Estimates, from a fitted model

ML-estimated a-axis lattice constant [Å]
Er$_3$Mg$_{0.5}$Ge$_{0.75}$Si$_{0.25}$S$_7$ [P6$_3$, no. 173] | 9.92
CuMnPO [R$\bar{3}$m, no. 166] | 3.665
Pd$_2$CoSr$_2$O$_7$ [P$\bar{4}$2$_1$m, no. 113] | 7.47
ZrNi0.74Bi1.748Sb0.152 [P4/nmm] | 4.983
Nd4I3ClO4 [P4/nmm] | 4.123
InN0.5O0.5 [P63mc] | 3.841
HfSiAu$_2$ [Fm$\bar{3}$m, no. 225] | 6.206
YbRh$_{1.91}$Pd$_{0.09}$Ge$_2$ [I4/mmm, no. 139] | 4.323
In$_{0.8265}$Ni$_{1.084}$Sn$_{0.0435}$Zn$_{0.046}$ [Pm$\bar{3}$m, no. 221] | 6.81
Ti0.7Si0.3N [Fm-3m] | 4.452
Ru$_5$Ga$_9$Gd$_2$ [I4/mmm, no. 139] | 6.47
ZnGeTeO6 [P-31c] | 4.970
NdKO$_2$ [R$\bar{3}$m, no. 166] | 3.604
V$_6$LuGe$_6$ [P6/mmm, no. 191] | 5.169
CsO$_3$ (caesium ozonide) [I4/mcm, no. 140] | 7.23
Cd$_3$S$_6$ScY [R$\bar{3}$c, no. 167] | 7.36